ML-RPBE predicts that the (101) surface of MnP (Pnma) has a RPBE adsorption energy of N of 0.30 eV.
ML-RPBE gives a (110)-oriented TiVGe surface (Ima2) a RPBE adsorption energy of N of -2.04 eV.
ML-RPBE predicts that a (001)-oriented LiIrSi surface (P4/nmm) has a DFT-RPBE CO adsorption energy of -0.44 eV.
an ML model of the study of adsorption in HSE06 (starting from r²SCAN's structures) gives a (21-31)-oriented TbAuCd surface (P-62m) a HSE06-calculated carbon adsorption energy ΔE_C of 2.91 eV.
ML-BEEF-vdW, on RPBE's structures predicts that a (21-31)-oriented Ca2Pt7Ga12 surface (P-6) has an E_ads(H) from BEEF-vdW of -0.18 eV.
ML-RPBE predicts that a (10-11)-oriented CaMg2Ga6 surface (P6/mmm) has a RPBE adsorption energy of S of -1.35 eV.
ML-RPBE predicts that a (01-12)-oriented RaSiH surface (R-3m) has a DFT-RPBE CO adsorption energy of -0.62 eV.
ML-RPBE predicts that a (110)-oriented ZrRhAg2 surface (Pbam) has a RPBE adsorption energy of O of -0.96 eV.
ML-DFT (r2SCAN) gives the (021) surface of NbNiSnO5 (Cmcm) a fluorine adsorption energy calculated with the r²SCAN functional of -1.17 eV.
ML-DFT (r2SCAN) predicts that a (201)-oriented NiFeTh3N5 surface (C2/m) has an E_ads of CO (r2SCAN) of -1.74 eV.
ML-RPBE gives a (101)-oriented Y5Hf3N8 surface (P4/mmm) a DFT-RPBE COOH adsorption energy of -1.39 eV.
ML-DFT (r2SCAN) predicts that a (001)-oriented AlV2O4 surface (I41/amd) has a hydrogen adsorption energy calculated with the r²SCAN functional of -0.69 eV.
ML-RPBE predicts that a (100)-oriented AlZn2Hg6B3H4Pd16 surface (I-4) has a DFT-RPBE CH3 adsorption energy of 0.86 eV.
ML-RPBE gives a (001)-oriented Ta5Pt17GeSb surface (I4mm) a RPBE adsorption energy of O of 1.10 eV.
an ML model of the study of adsorption in HSE06 (starting from r²SCAN's structures) predicts that a (001)-oriented CaRh4Hf2 surface (Pnma) has a HSE06-calculated oxygen adsorption energy ΔE_O of -0.77 eV.
an ML model of the study of adsorption in HSE06+D4 (starting from r²SCAN's structures) predicts that a (001)-oriented PbLa2Se4 surface (Pnma) has an OH adsorption energy (HSE06+D4) of 0.70 eV.